Estimated by a model fitted to DFT

## orthorhombic HfO2 (Pca21), Ni in an interstitial position next to an O interstitial
surrogate DFT-HSE06 results
remark: shallow levels aren't counted
trap level Et − Ev (2+/0): 1.91 eV

## cubic C (Fd-3m), Sn at a substitutional site next to Mn in an interstitial position
estimated DFT-HSE06 results
remark: shallow levels aren't counted
trap level Et − Ev (1+/0): 3.89 eV